Estimates for ideal, clean interfaces

Fm$\bar{3}$m ZrO$_{2}$(110) on a Pna2$_{1}$ CdP$_{2}$(110) substrate
functional: ML-estimated r2SCAN+rVV10
work of interfacial separation: 1.02 J/m²